Surrogate-model predictions

With ML-predicted HSE06, we obtain for a K–Mg defect pair (KB–MgB) in h-BN (P6_3/mmc) an association energy (positive = bound) for K_B′′ + Mg_B′ → (K_B-Mg_B)′′′ of -0.79 eV.

With ML-estimated HSE06, we obtain for interstitial Fe next to interstitial Li in beta-Ga2O3 (C2/m) an association energy (positive = bound) for neutral pair from neutral constituents of 0.19 eV.

Calculations on Al on Hf's site next to P on O's site in monoclinic HfO2 (P21/c) with ML-estimated HSE06 yield an association energy (positive = bound) for Al_Hf′ + P_O••• → (Al_Hf-P_O)•• of 3.01 eV.

Calculations on C on O's site next to interstitial H in rutile GeO2 (P42/mnm) with surrogate HSE06 yield an association energy (positive = bound) for C_O•• + H_i• → (C_O-H_i)••• of 0.02 eV.

With estimated HSE06, we obtain for a B–Nb defect pair (BAl–NbAl) in α-Al2O3 (R-3c) an association energy (positive = bound) for EF at the CBM of 0.79 eV.

With ML-HSE06, we obtain for a Ca–S defect pair (CaLa–SO) in hexagonal La2O3 an association energy (positive = bound) for Ca_La′ + S_O•••• → (Ca_La-S_O)••• of 1.39 eV.

With ML-estimated HSE06, we obtain for an Al–Cr defect pair (AlSi–CrSi) in 4H-SiC (P6_3mc) an association energy (positive = bound) for neutral pair from neutral constituents of 0.87 eV.

Calculations on a Ti–F defect pair (Ti_Ga–F_i) in GaN with surrogate HSE06 yield an association energy (positive = bound) for Ti_Ga• + F_i× → (Ti_Ga-F_i)• of 0.54 eV.

With surrogate HSE06, we obtain for a Ca–vacancy defect pair (CaHf–VHf) in ordered Hf0.5Zr0.5O2 (Pc) (ordered alloy structure) an association energy (positive = bound) for Ca_Hf′′ + V_Hf′′′′ → (Ca_Hf-V_Hf)′′′′′′ of -0.9 eV.

Calculations on a B–H defect pair (B_Mo–H_i) in 2H-MoS2 (P6_3/mmc) with ML-predicted HSE06 yield an association energy (positive = bound) for B_Mo′′ + H_i× → (B_Mo-H_i)′′ of 2.1 eV.

Calculations on a B–S defect pair (BSi–SSi) in Si with ML-predicted HSE06 yield an association energy (positive = bound) for EF at the VBM of 0.8 eV.

Calculations on a Cl–Li defect pair (Cl_O–Li_i) in tetragonal SrTiO3 with ML-predicted HSE06 yield an association energy (positive = bound) for Cl_O• + Li_i• → (Cl_O-Li_i)•• of -0.12 eV.